Estimates, from a fitted model

Columns: ML-estimated lattice constant c [nm]; ML-estimated shear modulus [GPa]
LaSi<sub>3</sub>Pd<sub>2</sub> (P6/mmm, #191): 0.584, 61
NbIn<sub>3</sub> (P4/mmm, #123): 0.741, 59
SFe<sub>6</sub>Si<sub>5</sub> (R-3m, #166): 1.189, 104
AgDyS (P-6m2, #187): 0.833, 40.2
Cs<sub>2</sub>TeC<sub>2</sub> (P-3m1, #164): 0.718, 8.3
I4/mmm HoZrAs: 1.496, 50
P41212 Y2Si2S7: 1.105, 25.6
P63cm La0.26Er0.74MnO3: 1.208, 73
Sb<sub>0.66</sub>As<sub>1.34</sub> (R3m, #160): 1.436, 28.0
AlCdSbSe (R3m, #160): 2.164, 23.0
Ca<sub>3</sub>Mn<sub>7</sub>Co<sub>2</sub> (R-3m, #166): 1.215, 37.1
InCu<sub>4</sub>Cd<sub>2</sub> (I4/mmm, #139): 0.981, 34.3
Rh<sub>2</sub>In<sub>5</sub> (P6<sub>3</sub>/mmc, #194): 0.793, 46.6
TbCe<sub>6</sub>Sn<sub>6</sub> (P6/mmm, #191): 0.750, 32.6
CaW<sub>0.65</sub>Mo<sub>0.35</sub>O<sub>4</sub> (I4<sub>1</sub>/a, #88): 1.239, 37.3
Li<sub>2</sub>CaMg<sub>2</sub>Ge<sub>2</sub> (R-3m, #166): 1.923, 35.6